Rough figures, taken from calculations and perturbed at random

Compound	Space group	Case	Theory	Remark	Result
monoclinic ZrO2	-	nearest-neighbor pair of Sr substituting for Zr and F at an O site	approximate HSE06	-	binding energy (Fermi level at the conduction band's bottom) 0.78 eV
m-HfO2	-	1NN complex of substitutional C on the O site with Sr at a site normally held by Hf	approximate HSE06	-	complex binding energy with E_F at the conduction band's bottom -1.73 eV
α-Al2O3	-	1NN complex of a single C atom replacing O with substitutional Zn on the Al site	approximate HSE06	C_O–Zn_Al(-2) is lower with its parts further apart	position of the -1/-2 level above the VBM 4.93 eV
silicon	-	complex of P at a site normally held by Si and substitutional As on the Si site at nearest-neighbour separation	approximate HSE06	-	energy of the +1/0 transition below the conduction band bottom -0.19 eV
HfZrO4	Pc	single Ta atom replacing Hf next to a vacant Zr site, an ordered alloy	approximate HSE06	Ta_Hf–v_Zr can rearrange into a lower defect; v_Zr can rearrange into a lower defect	binding energy (attraction positive) for Ta_Hf(+1) + v_Zr(-4) → Ta_Hf–v_Zr(-3) 1 eV
hafnon, HfSiO4	-	lanthanum in place of one hafnium atom paired with nitrogen substituting for oxygen	approximate HSE06	-	binding energy (positive if they attract) (La_Hf(-1) + N_O(0) → La_Hf–N_O(-1)) -0.53 eV
wurtzite AlN	-	vacant nitrogen site	approximate HSE06	-	0/-1 ionization level above the VBM 4.72 eV
hexagonal La2O3	P-3m1	complex of a N_O substitution and strontium at a lanthanum site	approximate HSE06	N_O–Sr_La(+6) may not be converged; the host may rearrange around N_O(+7); N_O(+7) may not be converged	binding energy associated with N_O(+7) + Sr_La(-1) → N_O–Sr_La(+6) 1.11 eV
wurtzite GaN	P63mc	As replacing a N atom next to Sc at a Ga site	approximate HSE06	-	binding energy (positive if they attract) (Fermi level at the conduction band's bottom) -0.51 eV
α-quartz SiO2	-	Ga replacing a Si atom next to a Ga_Si substitution	approximate HSE06	-	binding energy, neutral complex from neutral partners 0.74 eV